Machine-learning estimates, not calculations

Li on Hf's site next to W on Hf's site in monoclinic HfO2 (P21/c) was studied in ML-DFT-HSE06, where its association energy for Fermi level at the host's own trapped hole's level (energy cost of separating the pair) equals -0.25 eV.